Estimated by a model fitted to DFT

crystal; method; remark; result
CaTe (100) (Fm-3m) with a Tm₂O₂S (0001) (P-3m1) overlayer; surrogate r2SCAN+rVV10; -; interface separation energy 0.6 J m⁻²
Li (110) (Im-3m) with a Pt₂B (0001) (P6₃/mmc) overlayer; surrogate r2SCAN+rVV10; -; interface separation energy 2.9 J m⁻²
Pt (001)–V-terminated SrVO₃ (001) interface; surrogate r2SCAN+rVV10; this method has passed no lab check, and failed one on pairs that react; work of interfacial separation per unit area 1.7 J m⁻²
YSi₂ (10-11) (P6/mmm) with a Pd₃B (001) (Pnma) overlayer; surrogate r2SCAN+rVV10; -; interface separation energy 2.8 J m⁻²
Pnma NiSi(011) on P4/nmm CuMnAs(100); surrogate r2SCAN+rVV10; -; interface separation energy 2.4 J m⁻²
InGaAs₂ (100) (P-4m2) [zincblende (110)] with a RbLuO₂ (0001) (R-3m) overlayer; surrogate r2SCAN+rVV10; -; interface separation energy 0.4 J m⁻²
P6322 Ni3N(10-11) on P63/mmc Ho(10-10); surrogate r2SCAN+rVV10; -; interface separation energy 4.2 J m⁻²
LaCuOS (102) (P4/nmm) with a PrScO₃ (001) (Pnma) overlayer; surrogate r2SCAN+rVV10; -; interface separation energy 1.2 J m⁻²